Machine-learning estimates for real and hypothetical materials (not simulated directly).

SrY2Mg3In6Co8 (space group F-43m) was studied in ML-DFT-r2SCAN, where its ħω_p equals 1.75 eV.
Within ML-DFT-r2SCAN, Nb2PbB3 (space group Cmmm) is found to have a ħω_p of 4.52 eV.
GaPd6Sn (space group P4/mmm) was studied in ML-DFT-r2SCAN, where its ħω_p equals 3.93 eV.
Within ML-DFT-r2SCAN, Ca2Zr5Si2Au8 (space group #15) is found to have a r2SCAN plasma frequency of 2.20 eV.
Within ML-DFT-r2SCAN, CaZr6CuNi2Pt2 (space group #156) is found to have a ħω_p of 2.36 eV.
Sc12SiGe2S3N6 (space group #63) was studied in ML-DFT-r2SCAN, where its ħω_p equals 2.78 eV.
ScSn3Pd8AuS4 (space group #63) was studied in ML-DFT-r2SCAN, where its ħω_p equals 2.66 eV.
Ba2AcY2Ga3CuIr6 (space group #115) was studied in ML-DFT-r2SCAN, where its ħω_p equals 2.81 eV.
Within ML-DFT-r2SCAN, ZnGa4Sn (space group #62) is found to have a ħω_p of 6.90 eV.
Within ML-DFT-r2SCAN, Hf2IrAl3 (space group #11) is found to have a ħω_p of 3.18 eV.
Co2Pd2GaAs (space group #38) was studied in ML-DFT-r2SCAN, where its ħω_p equals 2.67 eV.
Sc6In2Ga (space group C2/m) was studied in ML-DFT-r2SCAN, where its ħω_p equals 2.10 eV.